Estimates, from a fitted model

# ML-estimated indentation hardness [GPa]; ML-estimated bulk modulus [GPa]; ML-estimated thermal conductivity [W/(m K)]
Sm2CdCo0.0965Ni1.8335 = 3.66 71 12.8
CdIn4As4Se = 2.89 57 4.52
BaP4 = 2.96 27 1.76
Sc2SiPd6 = 5.2 160 18.6
Sc2N4Pd2B = 11.0 180 14.8
Sc3InB0.85Te0.15 = 5.9 90 5.9
TlBTe3 = 1.16 22 0.77
HoGaCu = 4.99 90 21.3